Machine-learning estimates, not calculations

Within ML-r2SCAN+rVV10, P-3m1 NiTe2(0001) on P63/mmc Zn(0001) is found to have a work of separation of 0.73 J/m².
HoTl (111) on a Ni3C (10-14) substrate was studied in ML-r2SCAN+rVV10, where its work of separation equals 3.5 J/m².
hexagonal C (0001) on a TiW (111) [bcc (111)] substrate was studied in ML-r2SCAN+rVV10, where its work of separation equals 1.68 J/m².
Within ML-r2SCAN+rVV10, Cu (111) on a Cs2GeF6 (111) substrate (remark: this method failed a lab check: work of separation) is found to have a work of separation of 0.22 J/m².
Within ML-r2SCAN+rVV10, R-3m B13C2(01-12) on Im-3m Na(111) is found to have a work of separation of 1.85 J/m².
NbGe2 (10-11) on a trigonal SiO2 (10-10) substrate was studied in ML-r2SCAN+rVV10 (remark: this method failed a lab check: work of separation), where its work of separation equals 2.01 J/m².
Within ML-r2SCAN+rVV10, CoSi2 (110) on a Cu3Al (100) substrate is found to have a work of separation of 3.17 J/m².
Within ML-r2SCAN+rVV10, Re (0001) on a LaRhO3 (110) substrate (remark: this method failed a lab check: work of separation) is found to have a work of separation of 2.93 J/m².
Within ML-r2SCAN+rVV10, I41/amd TbVO4(110) on Fm-3m KCl(100) is found to have a work of separation of 0.35 J/m².
La2O2Se (0001) on an As2Te3 (001) substrate was studied in ML-r2SCAN+rVV10, where its work of separation equals 0.45 J/m².
Within ML-r2SCAN+rVV10, Hf2S (0001) on a Co2MnSi (211) substrate is found to have a work of separation of 4.23 J/m².
Within ML-r2SCAN+rVV10, La3TaO7 (110) on a KLaO2 (0001) substrate is found to have a work of separation of 0.52 J/m².